formula	space group	functional	total integrated IR intensity [km/mol]
SeO3	P21/c	ML-r2SCAN	2258
BiCl3	C2/m	ML-r²SCAN+rVV10 and r²SCAN	831
NbKB2O6	Pmn21	ML-r2SCAN	13852
CsH	Fm-3m	ML-r²SCAN+rVV10 and r²SCAN	3586
K2HgNb4O12	P4/nbm	ML-r2SCAN	37142
Pr4PS3Cl3	P-1	ML-r2SCAN	5034
Sr2NF	R-3m	ML-r2SCAN	2489
LiPuMn3O10	C2/c	ML-r²SCAN and HSE06	16578
DySbO4	P-1	ML-r²SCAN+U and HSE06	4677
InLiS2	I-42d	ML-r2SCAN	1349
Ag7Ta6NaSb2O24	C2/m	ML-r2SCAN	43334
V2CdMg2O8	Cmce	ML-r2SCAN	9291
SrAs2	Pc	ML-r²SCAN+rVV10 and r²SCAN	414
Nd4NO3Cl3	P63mc	ML-r2SCAN	8349
ThBaS3	Pnma	ML-r²SCAN+rVV10 and r²SCAN	2780
IrS2C2N2	C2/m	ML-r²SCAN+rVV10 and PBEsol+U	2110
Ca7Cl2F12	P-6	ML-r²SCAN and HSE06	5670
ZnMg4CaN4	P63/mmc	ML-r2SCAN	8218
Ca5(PO4)3F	P63/m	ML-r2SCAN	12696
MnSeO4	P-4c2	ML-r2SCAN	2803
RbClO4	P3m1	ML-r2SCAN	1927
Mg2SnSiP4	I-4	ML-r2SCAN	3534
In4Sr4Te5S5	C2/c	ML-r²SCAN+rVV10 and r²SCAN	4579
MgHf2(BO4)2	P21/c	ML-r2SCAN	12722